- YAgTe2 (P-421m), In on Y's site: ML-DD-RSH-CAM (remark: further charges may be stable) trap level Et − Ev (+/0) 0.01 eV
- trigonal ordered Mg₀.₅Zn₀.₅O (P3m1, No. 156), point defect Al_Mg: ML-DD-RSH-CAM (remark: further charges may be stable) trap level Et − Ev (+/0) 5.31 eV
- orthorhombic YAsSe₃ (Pnma, No. 62), point defect Se_As: ML-r²SCAN+rVV10 with HSE06 band edges (remark: further charges may be stable) trap level Et − Ev (+/0) 0.40 eV
- Ba3SrZn2W2O12 (R3m), La on Sr's site: ML-r²SCAN with HSE06 band edges (remark: further charges may be stable) trap level Et − Ev (+/0) 3.89 eV
- orthorhombic Sr₂SnSe₂S₂ (Ama2, No. 40), point defect V_S: ML-HSE06 (remark: further charges may be stable) trap level Et − Ev (+/0) 0.99 eV
- Ca2Ge (Pnma), interstitial Li: ML-HSE06 (remark: further charges may be stable) trap level Et − Ev (+/0) 0.71 eV
- hexagonal InSb (P6₃mc, No. 186), point defect V_Sb: ML-DD-RSH-CAM (remark: further charges may be stable) trap level Et − Ev (+/0) 0.40 eV
- monoclinic As₂Se₃ (C2/m, No. 12), point defect Sb_As: ML-HSE06 (remark: further charges may be stable) trap level Et − Ev (+/0) 0.48 eV
- monoclinic CaLaGa₃S₇ (P2₁, No. 4), point defect P_S: ML-HSE06 (remark: further charges may be stable) trap level Et − Ev (+/0) 0.82 eV
- hexagonal GaS (P6̄m2, No. 187), point defect Sb_S: ML-DD-RSH-CAM (remark: further charges may be stable) trap level Et − Ev (+/0) 0.51 eV
- cubic GaP (F4̄3m, No. 216), point defect B_P: ML-DD-RSH-CAM (remark: further charges may be stable) trap level Et − Ev (+/0) 0.21 eV
- trigonal SrMg₂S₃ (P3̄m1, No. 164), point defect Mgᵢ: ML-DD-RSH-CAM (remark: further charges may be stable) trap level Et − Ev (+/0) 3.98 eV